Hg3Cd11 (Immm, No. 71) / ML-r²SCAN / imaginary part of the interband dielectric function at 0.75 eV 79
ZrLiSiAs (P4/nmm) / ML-r²SCAN / imaginary part of the interband dielectric function at 0.75 eV 18.0
LaMg2Ni (Cmcm, No. 63) / ML-r²SCAN / imaginary part of the interband dielectric function at 0.75 eV 41.6
CaBa2NdCo (P4/mmm, No. 123) / ML-r²SCAN / imaginary part of the interband dielectric function at 0.75 eV 39.4
La2Al8FeCu2Rh5 (I-4, No. 82) / ML-r²SCAN / imaginary part of the interband dielectric function at 0.75 eV 55
Ba3Y12Hf (P4/mmm) / ML-r²SCAN / imaginary part of the interband dielectric function at 0.75 eV 40.6
Mg4AlZr (R-3m, No. 166) / ML-r²SCAN / imaginary part of the interband dielectric function at 0.75 eV 44.9
Ca6La2ErAl3Au2 (P3m1, No. 156) / ML-r²SCAN / imaginary part of the interband dielectric function at 0.75 eV 44.1
ScNi3C (Pm-3m) / ML-r²SCAN / imaginary part of the interband dielectric function at 0.75 eV 25.5
Ca2GaV3 (Cm, No. 8) / ML-r²SCAN / imaginary part of the interband dielectric function at 0.75 eV 31.5
Hf6PtRh5 (Immm, No. 71) / ML-r²SCAN / imaginary part of the interband dielectric function at 0.75 eV 38.8
HfSc5Zr (P4/mmm, No. 123) / ML-r²SCAN / imaginary part of the interband dielectric function at 0.75 eV 41.7